Predictions of a model fitted to DFT for real and hypothetical materials (not first-principles results)

compound & space group & theory & Debye temperature [K] \\
\hline
Ir-Sn compound Ir$_3$Sn$_7$ & Im$\bar{3}$m, no. 229 & ML-r2SCAN & 304 \\